crystal; space group; functional; remark; result
TiN(001)–LiGaO2(100) interface; -; ML-r²SCAN+rVV10; this method failed a lab check; work of separation 1.96 J m-2
BaSrCrAmO6 (110) surface; C2/c; ML-r2SCAN meta-GGA; -; E_surf 1.03 J m-2
β-Al0.25In0.5Ga1.25O3/β-Ga2O3 on β-Ga2O3(001); -; an ML model of a dielectric-dependent hybrid + SOC; this method failed a lab check; E_v(β-Al0.25In0.5Ga1.25O3) - E_v(β-Ga2O3) 0.18 eV
RbY3Hf2O9; P21/m; ML-HSE06 hybrid DFT; -; predicted energy band gap 5.29 eV
Cr3Si on N-terminated diamond(001); -; ML-r²SCAN with HSE06 band edges; this method failed a lab check; n-type barrier height 3.24 eV
Hf4Mo3Fe (001) surface; Pmmm; an ML model of the study of adsorption in HSE06 (starting from r²SCAN's structures); -; E_ads of H2O (HSE06) -0.87 eV
cubic TiN(100) deposited on cubic BeS(110); -; ML-r²SCAN+rVV10 with HSE06 band edges; this method failed a lab check; n-type barrier height 0.80 eV
melt-quenched amorphous Al0.73B0.27OxNy (N/(N+O) = 0.81); -; ML-r²SCAN+rVV10; a learned potential made the glass; per-atom formation energy -1.58 eV/atom